Learned estimates of DFT results (not first-principles results)

| Formula | Space group | System | Theory | Ionisation energy [eV] |
|---|---|---|---|---|
| Ti2MnSbO6 | I4/m | (101) surface | ML-DFT-r2SCAN | 4.80 |